Rough figures, taken from calculations and perturbed at random

As on the Si sublattice adjacent to the Ge_Si substitutional defect in quartz (SiO2) (P3221) was studied in approximate HSE06, where its complex binding energy, As_Si(+1) + Ge_Si(0) → As_Si–Ge_Si(+1) equals -0.16 eV.
Within approximate HSE06, a nearest-neighbor pair of an antimony atom occupying a silicon site and germanium substituting for silicon in diamond cubic Si (Fd-3m) is found to have a binding energy (Fermi level at mid-gap) of -0.25 eV.
Si on Al's site next to a vacancy of N in wurtzite AlN was studied in approximate HSE06, where its binding energy (positive if they attract) (Si_Al(+1) + v_N(-2) → Si_Al–v_N(-1)) equals 1.97 eV.
Within approximate HSE06, interstitial O in the first coordination shell of one Mo atom in place of a host In atom in bixbyite In2O3 is found to have a ε(+1/0) referenced to the valence band edge of 2.2 eV.
A V_Si vacancy beside an Al_Si substitution in 3C-SiC was studied in approximate HSE06 (remark: Al_Si–v_Si(-1) can rearrange into a lower defect; Al_Si–v_Si can rearrange into a lower defect; v_Si can rearrange into a lower defect), where its reaction energy gain for Al_Si(-1) + v_Si(0) → Al_Si–v_Si(-1) equals 0.34 eV.
Pd_i in the 0 charge state in Al2O3 (R-3c) (corundum) was studied in approximate HSE06, where its energy barrier for diffusion (excluding formation) (within the (0 0 1) plane) equals 1.64 eV.
Within approximate HSE06, S in place of one O atom next to Si at a Hf site in monoclinic HfO2 (remark: a level of S_O–Si_Hf may be missing) is found to have a fixed-charge binding energy (q = 0) of 2.16 eV.
The 1NN complex of the H interstitial with H at an interstitial site in diamond was studied in approximate HSE06, where its neutral binding energy equals 2.27 eV.
A complex of boron substituting for gallium and a Li_i interstitial in zinc-blende GaAs was studied in approximate HSE06, where its binding energy (positive if they attract) (between neutral defects) equals -0.12 eV.
P in interstitial configuration in charge state +5 in Y2O3 (bixbyite) was studied in approximate r2SCAN (remark: r2SCAN's barrier changed by -0.50 eV from the smaller supercell to the larger, so it may not be converged in the cell's size), where its migration barrier (in all three dimensions) equals 2.47 eV.
Within approximate HSE06, B vacancy in h-BN (P63/mmc) (remark: v_B can rearrange into a lower defect) is found to have a 0/-1 level, VBM-referenced of 2.02 eV.
Substitutional zinc on the gallium sublattice beside substitutional silicon on the gallium sublattice in crystalline InGaZnO4, with Ga and Zn ordered in rows was studied in approximate HSE06, where its transition level above valence band (+1/0) equals 0.75 eV.
Within approximate HSE06, a nearest-neighbor pair of cadmium on the gallium site and substitutional carbon on the nitrogen sublattice in wurtzite GaN is found to have a complex binding energy for total charge -1 of 0.71 eV.
Within approximate HSE06, the nearest-neighbour pair of substitutional S on the O site and substitutional S on the O site in β-Ga2O3 is found to have a ε(+2/0) referenced to the valence band edge of 2.48 eV.
The F_O-La_Zr complex in baddeleyite (ZrO2) was studied in approximate HSE06, where its fixed-charge binding energy for F_O(+1) + La_Zr(0) → F_O–La_Zr(+1) equals 0.13 eV.
Within approximate HSE06, an Al_Si substitution paired with a Si_Hf substitution in hafnon, HfSiO4 (remark: Al_Si–Si_Hf can rearrange into a lower defect) is found to have a binding energy, neutral complex from neutral partners of 1.24 eV.
Within approximate HSE06, N in place of one Te atom next to N replacing a Te atom in ZnTe (F-43m) (remark: the host may rearrange around N_Te–N_Te(+2)) is found to have a location of ε(+2/-2) above the valence band edge of 0.19 eV.